- SrGaSbO5 in C2/c: ML-r2SCAN static k value 10.9
- BaCu4Te2 in Cmmm: ML-r2SCAN enthalpy of formation -0.46 eV/atom